Properties predicted by machine learning for real and hypothetical materials

RuAl (110)/MoSSe monolayer (Se side down) junction by ML-r2SCAN+rVV10 → unrelaxed work of separation 1.3 J/m²
VTe2/BiOBr monolayer junction by ML-r2SCAN+rVV10 → unrelaxed work of separation 0.2 J/m²
NiTe2/SnSe2 monolayer junction by ML-r2SCAN+rVV10 → unrelaxed work of separation 0.3 J/m²
monolayer α-In2Se3 (octahedral In down) on Sn(100) by ML-r2SCAN+rVV10 → unrelaxed work of separation 0.5 J/m²
Al (110)/PdSe2 monolayer junction by ML-r2SCAN+rVV10 → unrelaxed work of separation 2.0 J/m²
Sn (101)/GeSe monolayer junction by ML-r2SCAN+rVV10 → unrelaxed work of separation 0.5 J/m²
Cu (111)/PdSe2 monolayer junction by ML-r2SCAN+rVV10 → unrelaxed work of separation 1.9 J/m²
TiN (100)/GaSe monolayer junction by ML-r2SCAN+rVV10 → unrelaxed work of separation 0.6 J/m²
Au (111)/PdSe2 monolayer junction by ML-r2SCAN+rVV10 → unrelaxed work of separation 0.8 J/m²
Nb (110)/PbI2 monolayer junction by ML-r2SCAN+rVV10 → unrelaxed work of separation 2.3 J/m²
NbSe2/ZrS2 monolayer junction by ML-r2SCAN+rVV10 → unrelaxed work of separation 0.3 J/m²
Rh (110)/WSSe monolayer (S side down) junction by ML-r2SCAN+rVV10 → unrelaxed work of separation 1.6 J/m²
Ag (100)/BiOI monolayer junction by ML-r2SCAN+rVV10 → unrelaxed work of separation 0.5 J/m²
monolayer MoSe2 on PtTe by ML-r2SCAN+rVV10 → unrelaxed work of separation 0.3 J/m²
PdTe2/MoSe2 monolayer junction by ML-r2SCAN+rVV10 → unrelaxed work of separation 0.3 J/m²
monolayer TiS3 on Co(10-10) by ML-r2SCAN+rVV10 → unrelaxed work of separation 3.1 J/m²